Estimated by a model fitted to DFT

Crystal; Method; Remark; Interfacial work of separation [J/m2]
baddeleyite-structured zirconia (111) covered by osmium (0001); ML-predicted r2SCAN+rVV10; this method failed a lab check: a work of adhesion's change between two substrates; 1.56
Sc3InN (100) [Pm-3m]/lanthanum oxybromide (001) [P4/nmm]; ML-predicted r2SCAN+rVV10; this method failed a lab check: work of separation; 0.48
P63/mmc Ti(0001) on P4/mmm BaNb4O6(001); ML-predicted r2SCAN+rVV10; -; 2.86
trimolybdenum silicide (100) [Pm-3n]/calcium pyrovanadate (100) [P-1]; ML-predicted r2SCAN+rVV10; this method failed a lab check: work of separation; 1.68
Ba2BiSbO6 (10-11) [R-3]/cesium auride (110) [Pm-3m]; ML-predicted r2SCAN+rVV10; -; 0.68
V3Sb (110) [Pm-3n]/potassium magnesium fluoride (110) [Pm-3m]; ML-predicted r2SCAN+rVV10; this method failed a lab check: work of separation; 0.98
Ti3B4 (001) [Immm]/copper indium sulfide (101) [I-42d]; ML-predicted r2SCAN+rVV10; this method failed a lab check: work of separation; 2.1
dinickel silicide (101) [Pnma]/Li2PdO2 (011) [Immm]; ML-predicted r2SCAN+rVV10; this method failed a lab check: work of separation; 1.11
baddeleyite-structured zirconia (−111) covered by iron (110); ML-predicted r2SCAN+rVV10; this method failed a lab check: a work of adhesion's change between two substrates; 1.71
LaRh (001) [Cmcm]/VRh3 (100) [Pm-3m]; ML-predicted r2SCAN+rVV10; -; 3.33
Fm-3m Rh(100) on Pnnm OsP2(101); ML-predicted r2SCAN+rVV10; this method failed a lab check: work of separation; 4.15
Im-3m Li(111) on P63/mmc SrCuAs(0001); ML-predicted r2SCAN+rVV10; this method failed a lab check: work of separation; 1.27
YAg (110) [Pm-3m]/BaAg5 (11-21) [P6/mmm]; ML-predicted r2SCAN+rVV10; -; 1.83
Os(0001) on VSi2(0001) (C40 structure); ML-predicted r2SCAN+rVV10; this method has passed no lab check, and failed one on pairs that react; 5.04
bismuth iridate (100) [Fd-3m]/titanium trisulfide (001) [P21/m]; ML-predicted r2SCAN+rVV10; this method failed a lab check: work of separation; 0.63
LaCuO3 (11-20) [R-3c]/RbPrSe2 (10-14) [R-3m]; ML-predicted r2SCAN+rVV10; this method failed a lab check: work of separation; 1.37